Values estimated by a neural network (not simulated directly).

## YMo2SbO9 [C2/c], interstitial H
ML-HSE06 results
remark: further charges may be stable
transition level above valence band (0/-1): 3.73 eV

## CuC2N3 [Cmcm], Cd_Cu
ML-DD-RSH-CAM results
remark: further charges may be stable
transition level above valence band (0/-1): 4.16 eV

## Sr2CaTe3 [P-3m1], Ni_Ca
ML-r²SCAN+rVV10 with HSE06 band edges results
remark: further charges may be stable
transition level above valence band (0/-1): 1.37 eV

## La4Y2O9 [P21/c], interstitial La
ML-HSE06 results
remark: further charges may be stable
transition level above valence band (0/-1): 4.98 eV

## Zn3TeSe2 [Cc], Li_Zn
ML-r²SCAN+rVV10 with HSE06 band edges results
remark: further charges may be stable
transition level above valence band (0/-1): 0.07 eV

## Y3GaO6 [R-3], interstitial Y
ML-HSE06 results
remark: further charges may be stable
transition level above valence band (0/-1): 4.97 eV

## V2W2S9 [P3112], V on W's site
ML-DD-RSH-CAM results
remark: further charges may be stable
transition level above valence band (0/-1): 0.22 eV

## CaIn2P2 [P63/mmc], Te_P
ML-r²SCAN with HSE06 band edges results
remark: further charges may be stable
transition level above valence band (0/-1): 1.00 eV

## Mg2TeSe [I-42d], Li_Mg
ML-r²SCAN+rVV10 with HSE06 band edges results
remark: further charges may be stable
transition level above valence band (0/-1): 1.02 eV

## CaSiO3 [P-1], Li on Ca's site
ML-DD-RSH-CAM results
remark: further charges may be stable
transition level above valence band (0/-1): 2.72 eV

## BaLaCuSe3 [Pnma], La_Se
ML-HSE06 results
remark: further charges may be stable
transition level above valence band (0/-1): 1.74 eV

## LiCu2NbS4 [I-4], Pt_S
ML-r²SCAN+rVV10 with HSE06 band edges results
remark: further charges may be stable
transition level above valence band (0/-1): 1.62 eV

## Mg14Ge17N32 [P1], Li on Mg's site
ML-HSE06 results
remark: further charges may be stable
transition level above valence band (0/-1): 0.87 eV

## (NH4)2SO4 [Pnma], F_O
ML-HSE06 results
remark: further charges may be stable
transition level above valence band (0/-1): 3.76 eV

## BaSr2ScO4F [I4/mcm], V_Sc
ML-r²SCAN with HSE06 band edges results
remark: further charges may be stable
transition level above valence band (0/-1): 1.52 eV

## AgZn3InS5 [P1], La_In
ML-r²SCAN with HSE06 band edges results
remark: further charges may be stable
transition level above valence band (0/-1): 2.62 eV